Estimates, from a fitted model

# ML-estimated enthalpy of formation [eV per atom]; ML-estimated melting point [kelvin]
Zr2CrI3Cl8 = -1.57 702
K6Rb2Zn3SnBr18 = -1.59 732
Gd0.5Dy0.5NiS2.968 = -1.39 1439
Na6Ca9As8 = -1.05 1470
Sm2Fe2P2PdO12 = -2.60 1507
IrI3 [C2/m] = -0.22 819
CeTa2 = -0.03 1846
tetragonal Al2MoS6 [P42/mnm, no. 136] = -0.93 1174